YPdSn (P4/nmm) by ML-r2SCAN+rVV10, from the Fermi surface -> average plasma frequency 4.07 eV
HoV6ZnPd2Au (P21/m) by ML-r²SCAN -> ħω_p 2.07 eV